Estimated by a model fitted to DFT

Crystal & Method & Remark & Result \\
\hline
P6$_{3}$/mmc Ti(0001) on an I4/mmm In(110) substrate & surrogate r²SCAN+rVV10 & - & separation work 2.69 J/m² \\
Fm$\bar{3}$m Ni(111) on a Pnma MgB$_{4}$(100) substrate & surrogate r²SCAN+rVV10 & this method failed a lab check: work of separation & separation work 2.64 J/m² \\
P6/mmm CoSn(10$\bar{1}$0) on a P2$_{1}$2$_{1}$2 Pd$_{7}$Se$_{4}$(110) substrate & surrogate r²SCAN+rVV10 & - & separation work 2.99 J/m² \\
Ir(001) coating on Ta-terminated Ta$_{2}$B(001) (CuAl2 type) & surrogate r²SCAN+rVV10 & this method has passed no lab check, and failed one on pairs that react & ideal work of separation (W$_{sep}$) 6.57 J/m² \\
Mg(0001) coating on V$_{2}$O$_{5}$(001) (shcherbinaite type) & surrogate r²SCAN+rVV10 & this method failed a lab check: a work of adhesion's change between two substrates & ideal work of separation (W$_{sep}$) 2.73 J/m² \\
P63/mmc NiSb(10-10) on Fm-3m Co(111) & surrogate r²SCAN+rVV10 & - & separation work 2.08 J/m² \\
Pm-3m YbHg(111) on I4/mmm Gd2BiO2(103) & surrogate r²SCAN+rVV10 & - & separation work 1.13 J/m² \\
R$\bar{3}$m KErTe$_{2}$(10$\bar{1}$1) on a P6$_{3}$/mmc SrAgP(10$\bar{1}$0) substrate & surrogate r²SCAN+rVV10 & - & separation work 0.75 J/m² \\
R$\bar{3}$m RbTmO$_{2}$(10$\bar{1}$4) on a R$\bar{3}$ BiI$_{3}$(01$\bar{1}$2) substrate & surrogate r²SCAN+rVV10 & - & separation work 0.5 J/m² \\
I4/mmm NbGa$_{3}$(112) on a R$\bar{3}$ MgTiO$_{3}$(01$\bar{1}$2) substrate & surrogate r²SCAN+rVV10 & this method failed a lab check: work of separation & separation work 1.61 J/m² \\
P6$_{3}$/mmc MnTe(10$\bar{1}$2) on a R$\bar{3}$ Y$_{6}$WO$_{12}$(10$\bar{1}$1) substrate & surrogate r²SCAN+rVV10 & - & separation work 1.34 J/m² \\
Fm$\bar{3}$m CoSi$_{2}$(111) on a Fddd RuAl$_{2}$(111) substrate & surrogate r²SCAN+rVV10 & this method failed a lab check: work of separation & separation work 2.75 J/m² \\
I4/mmm In(101) on a Fd$\bar{3}$m MgAl$_{2}$O$_{4}$(110) substrate & surrogate r²SCAN+rVV10 & this method failed a lab check: work of separation & separation work 0.67 J/m² \\
AgMg(110) coating on Mo-terminated Mo$_{2}$B(001) (CuAl2 type) & surrogate r²SCAN+rVV10 & this method has passed no lab check, and failed one on pairs that react & ideal work of separation (W$_{sep}$) 3 J/m² \\
I4/mmm TiAl$_{3}$(001) on a P$\bar{3}$m1 AgScSe$_{2}$(10$\bar{1}$2) substrate & surrogate r²SCAN+rVV10 & this method failed a lab check: work of separation & separation work 1.81 J/m² \\
Ccce AuSn$_{4}$(010) on a Cmcm VB(010) substrate & surrogate r²SCAN+rVV10 & - & separation work 3.2 J/m² \\
Fm$\bar{3}$m Na$_{2}$O(111) on a R$\bar{3}$m NaHoS$_{2}$(0001) substrate & surrogate r²SCAN+rVV10 & - & separation work 0.89 J/m² \\
Be(0001) coating on RuO$_{2}$(110) (rutile type) & surrogate r²SCAN+rVV10 & this method has passed no lab check, and failed one on pairs that react & ideal work of separation (W$_{sep}$) 3.87 J/m² \\
R$\bar{3}$ MgTiO$_{3}$(0001) on a Pnma BaI$_{2}$(001) substrate & surrogate r²SCAN+rVV10 & - & separation work 0.71 J/m² \\
Fm$\bar{3}$m Th(110) on a R$\bar{3}$m AgScO$_{2}$(01$\bar{1}$2) substrate & surrogate r²SCAN+rVV10 & this method failed a lab check: work of separation & separation work 2.47 J/m² \\
Bi(0001) on NbN(001) (rock salt structure) & surrogate r²SCAN+rVV10 & this method has passed no lab check, and failed one on pairs that react & ideal work of separation (W$_{sep}$) 0.86 J/m² \\
Pm$\bar{3}$m YPd$_{3}$(110) on a C2/m CoGe(100) substrate & surrogate r²SCAN+rVV10 & - & separation work 3.09 J/m² \\
Tl(0001) coating on Mg-terminated MgB$_{2}$(0001) (aluminium diboride type) & surrogate r²SCAN+rVV10 & this method has passed no lab check, and failed one on pairs that react & ideal work of separation (W$_{sep}$) 1.3 J/m² \\
I4/mcm TiSb$_{2}$(101) on a Pm$\bar{3}$m HoRh(100) substrate & surrogate r²SCAN+rVV10 & - & separation work 3.12 J/m² \\
Ima2 Ba2In2O5(100) on Fm-3m NaBr(100) & surrogate r²SCAN+rVV10 & - & separation work 0.61 J/m² \\
P$\bar{3}$m1 Tm$_{2}$O$_{2}$S(0001) on a R$\bar{3}$m Sr$_{3}$V$_{2}$O$_{8}$(0001) substrate & surrogate r²SCAN+rVV10 & - & separation work 0.85 J/m² \\
P$\bar{6}$2m Pd$_{2}$Ge(11$\bar{2}$1) on a P6$_{3}$/mmc Hf(10$\bar{1}$1) substrate & surrogate r²SCAN+rVV10 & - & separation work 3.91 J/m² \\
Im$\bar{3}$m Na(110) on an I4$_{1}$/amd BaCu$_{2}$O$_{2}$(100) substrate & surrogate r²SCAN+rVV10 & this method failed a lab check: work of separation & separation work 0.71 J/m² \\
P$\bar{3}$1c Ti$_{3}$O(10$\bar{1}$0) on a P6/mmm SrPd$_{5}$(11$\bar{2}$1) substrate & surrogate r²SCAN+rVV10 & - & separation work 3.85 J/m² \\
Fm$\bar{3}$m K$_{2}$PdCl$_{6}$(110) on a Fd$\bar{3}$m ZnAl$_{2}$S$_{4}$(110) substrate & surrogate r²SCAN+rVV10 & - & separation work 0.35 J/m² \\
Pnma CuSbS$_{2}$(001) on a Fm$\bar{3}$m KCl(100) substrate & surrogate r²SCAN+rVV10 & - & separation work 0.23 J/m² \\
Pnma K2SO4(100) on I-42m Cu2ZnGeSe4(103) & surrogate r²SCAN+rVV10 & - & separation work 0.47 J/m² \\